Calculated results with some random noise added

Compound; Symmetry; Case; Method; Remark; (-1/-2) thermodynamic transition level above the valence band edge [eV]
monoclinic HfO2; P21/c; Si on Hf's site next to Zr on Hf's site; approximate HSE06; some electrons of Si_Hf–Zr_Hf(-2) may be the host's own; 5.18